Output of a DFT surrogate for materials that may not exist

formula  space group  method  electron effective mass m* [m_0]
monoclinic In$_2$ZrI$_4$Cl$_2$  C2/m, no. 12  ML-r²SCAN+rVV10  1.19
monoclinic K$_2$PdBr$_4$F$_2$  C2/m, no. 12  ML-r²SCAN+rVV10  0.66
monoclinic Tl$_2$YAlSe$_4$  P2/m, no. 10  ML-r²SCAN+rVV10  0.38
K5O27RbSi12  P321  ML-r²SCAN, without spin-orbit coupling, over all directions  0.53
K3Li3In4Br16Cl2  Pmm2  ML-r²SCAN+rVV10  0.52
tetragonal NaAgCoCl$_4$  I$\bar{4}$, no. 82  ML-r²SCAN+U+rVV10  22.5
rhombohedral LaPaSe$_4$  R$\bar{3}$m, no. 166  ML-r²SCAN  4.6
triclinic Na$_2$OsF$_7$  P1, no. 1  ML-r²SCAN  24.9
monoclinic BaFeSiO$_6$  C2, no. 5  ML-r²SCAN+U  6.4
rhombohedral Fr$_6$K$_2$TlGa$_6$F$_{27}$  R$\bar{3}$m, no. 166  ML-r²SCAN  1.03
monoclinic Ba$_2$SnSe$_2$O$_2$  P2$_1$/m, no. 11  ML-r²SCAN+rVV10  0.41
monoclinic K$_2$InZn$_2$S$_7$  C2/m, no. 12  ML-r²SCAN+rVV10  1.14
Na3LiU4Br4F16  C2  ML-r²SCAN+U  32
orthorhombic ordered CdSe$_{0.25}$Te$_{0.75}$  Pmn2$_1$, no. 31  ML-r²SCAN  0.101
tetragonal TlSmMo$_2$O$_8$  P4/nnc, no. 126  ML-r²SCAN  1.66
triclinic SrCa$_3$Dy$_4$Lu$_4$S$_8$O$_8$  P$\bar{1}$, no. 2  ML-r²SCAN  0.80
monoclinic Hf$_3$WN$_6$  Pc, no. 7  ML-r²SCAN  0.97
triclinic SrLaBiNiO$_6$  P1, no. 1  ML-r²SCAN+U  0.65
triclinic C$_{20}$H$_{20}$CoN$_2$O$_8$  P$\bar{1}$, no. 2  ML-r²SCAN+rVV10  6.5
orthorhombic Cs$_2$RbPr$_3$Si$_3$Se$_{12}$  Amm2, no. 38  ML-r²SCAN+rVV10  1.12
monoclinic Cs$_4$Rb$_2$Be$_3$S$_6$  P2$_1$/c, no. 14  ML-r²SCAN+rVV10  0.50
rhombohedral C$_{21}$H$_{21}$ClO$_3$Cu  R3, no. 146  ML-r²SCAN+rVV10  14.8
Ba3Ra2EuSn3Sb6  P-1  ML-r²SCAN+rVV10  0.49
Ca2SrPN  Cmcm  ML-r²SCAN  0.39
orthorhombic Rb$_2$SnP$_2$  Ibam, no. 72  ML-r²SCAN+rVV10  0.95
triclinic SrMn(VO$_4$)$_2$  P$\bar{1}$, no. 2  ML-r²SCAN+U  7.3
K2RbSrCdCuCl9  P-1  ML-r²SCAN+rVV10  22.3
cubic Na$_3$TaTe$_4$  I$\bar{4}$3m, no. 217  ML-r²SCAN+rVV10  0.78
chalcopyrite In$_{0.5}$Ga$_{0.5}$Sb  -  ML-HSE06 with spin-orbit coupling where it matters, over all directions  0.050
cubic CaCeReH$_6$  F$\bar{4}$3m, no. 216  ML-r²SCAN  14.3
MgNb4O10  P1  ML-r²SCAN  1.70
orthorhombic BaCuAsS$_3$  Pbam, no. 55  ML-r²SCAN  0.75